Machine-learning estimates, not calculations

## I41/amd Mo2N(101) on I-42m Cu2CdSiTe4(001)
ML-r2SCAN+rVV10 results
remark: this method failed a lab check: work of separation
work of separation: 2.8 J/m²

## tetragonal SnO(001) on an orthorhombic GeSe(001) substrate
ML-r2SCAN+rVV10 results
work of separation: 0.35 J/m²

## Pm-3m NdZn(110) on C2/m BaBiO3(10-1)
ML-r2SCAN+rVV10 results
remark: this method failed a lab check: work of separation
work of separation: 3.44 J/m²

## cubic RuAl(110) on a cubic Nb3Sn(100) substrate
ML-r2SCAN+rVV10 results
work of separation: 3.89 J/m²